Machine-learning estimates, not calculations

Compound & Method & Remark & Work of separation W_sep [J/m2] \\
\hline
P4/mmm Sr2Nb5O9(001) on Pm-3m ScPd3(100) & estimated r2SCAN+rVV10 & - & 2.2 \\
barium hexafluorosilicate (11-20) deposited on CsS(101) & estimated r2SCAN+rVV10 & - & 0.3 \\
P42/nmc Nb4O5(100) on P4/nmm BiOBr(001) & estimated r2SCAN+rVV10 & this method failed a lab check: work of separation & 0.8 \\
zirconium monosilicide (111) deposited on titanium diboride (0001) & estimated r2SCAN+rVV10 & - & 4.3 \\
zirconium nitride (100) deposited on cobalt distannide (100) & estimated r2SCAN+rVV10 & - & 1.5 \\
SrAg₅(10-10) deposited on Ni₂In₃(0001) & estimated r2SCAN+rVV10 & - & 1.9 \\
vanadium nitride (100) deposited on SrNbO₃(010) & estimated r2SCAN+rVV10 & - & 2.6 \\
tungsten disilicide (001) deposited on rubidium chloride (100) & estimated r2SCAN+rVV10 & this method failed a lab check: work of separation & 0.4 \\
Pnma TiB(001) on R-3c Ti2O3(0001) & estimated r2SCAN+rVV10 & - & 3 \\
ScNi₂(100) deposited on zirconium ditelluride (0001) & estimated r2SCAN+rVV10 & - & 1.6 \\
iron platinum (001) deposited on Hf₅Si₃(10-11) & estimated r2SCAN+rVV10 & - & 4.2 \\
AlTi₄N₃(0001) deposited on TiW(110) [bcc (110)] & estimated r2SCAN+rVV10 & - & 4.8 \\